ML estimates

At the ML-r²SCAN level, RhIrPt (P4/nmm) shows a bulk modulus of 307 GPa.
At the ML-r²SCAN level, InWO₃ (I4mm) shows a bulk modulus of 124 GPa.
According to ML-GGA-PBEsol, Cr₃CGe (I4̄) has a bulk modulus of 244 GPa.
According to ML-r²SCAN, BaRhInGa₂ (P4/mmm) has a bulk modulus of 71 GPa.
At the ML-r²SCAN level, Zr8Ge2C7 (R-3m) shows a bulk modulus of 193 GPa.
At the ML-r²SCAN level, BaAg₂AlS₄ (I222) shows a bulk modulus of 53 GPa.
At the ML-r²SCAN level, ZnFe₃O₆ (Cmmm) shows a bulk modulus of 189 GPa.
According to ML-r²SCAN, CaMg₃SnN₄ (Cm) has a bulk modulus of 113 GPa.
According to ML-r²SCAN, TmAgW2O8 (P2/c) has a bulk modulus of 108 GPa.
At the ML-r²SCAN level, RaCdAs₂O₇ (P1̄) shows a bulk modulus of 59 GPa.
At the ML-r2SCAN+rVV10 level, Al₃Ag₂Bi₉ (I4mm) shows a bulk modulus of 45.2 GPa.
According to ML-r²SCAN, Sm₃Ti₃AuS₁₀ (Pmma) has a bulk modulus of 78 GPa.